Estimates, from a fitted model

Columns: ML-estimated modulus of compression [GPa]; ML-estimated linear coefficient of thermal expansion [×10⁻⁶ K⁻¹]; ML-estimated thermal conductivity [W/(m K)]
MnSi₂O₆: 75 7.0 8.7
InV: 112 11.2 9.3
BePS: 52 8.4 14.0
NdPd₄Sb₁₂: 82 13.0 5.9
CoNb₄S₈: 85 11.5 3.49
CsCeSn: 18.8 20.8 1.05
yttrium sesquiselenide: 55 10.0 2.59
Cs₂PrSO₄F₃: 31.1 24.9 0.69